orthorhombic calcium bismuth tantalate, W at the Ta position; ML-DFT-HSE06 (remark: further charges may be stable); transition level above valence band (0/-1): 3.95 eV
CaF$_2$(H$_2$O)$_2$ bilayer; ML-r2SCAN+rVV10 (remark: this method failed a lab check); work of separation: 0.582 J/m²
NaSrMg$_2$F$_7$ in P4/nbm, No. 125; ML-DFT-r2SCAN (remark: without LO-TO splitting); top optical phonon: 556 cm-1
NbRuSb (110) with a Pd (111) overlayer; ML-r2SCAN+rVV10 with HSE06 band edges (remark: this method failed a lab check); electron barrier: 0.39 eV
Au$_2$Ga/Ga$_2$AsP (001) contact; ML-DFT-r2SCAN; interface energy: 0.54 J/m²
MgHg$_2$S$_3$ in Imm2, No. 44, interstitial H; ML-r2SCAN+rVV10 with HSE06 band edges (remark: further charges may be stable); transition level above valence band (+1/0): 1.53 eV
Ti$_3$O (0001)/WSi$_2$ (110) interface, fit 2; ML-r2SCAN+rVV10 (remark: this method failed a lab check); work of separation: 5.00 J/m²
AgBiPAuSe7 in R3; ML-r2SCAN+rVV10; mean electron mass: 0.61 m_e
amorphous Ge53Y25Ta22 oxynitride with 34% N; an ML model of a learned potential; density: 5.44 g/cm³
Cu$_2$Sb/ZnO (0001) contact; ML-DFT-r2SCAN; interface energy: 0.93 J/m²
CaPtO$_3$(0001) in P6$_3$22, No. 182, from the bulk band edges; ML-DFT-HSE06; ionization energy: 4.51 eV
Rh (001) deposited on TaN-ended Ta$_2$N ($\bar{1}$2$\bar{1}$1) (ε-Fe2N type); ML-r2SCAN+rVV10 (remark: this method failed a lab check); work of separation: 5.33 J/m²
LaMgZn in Pmma, No. 51; ML-DFT (LDA); shear modulus: 22.8 GPa
HfPt$_3$O(211) in Pm$\bar{3}$m, No. 221; ML-r2SCAN+rVV10; surface energy: 1.06 J/m2
Mn$_2$CrTe$_6$ in P$\bar{3}$1m, No. 162; ML-r2SCAN+rVV10; bulk modulus: 34.0 GPa
Ba2YTaO6 in C2/m; ML-DFT-r2SCAN (remark: without LO-TO splitting); top optical phonon: 822 cm-1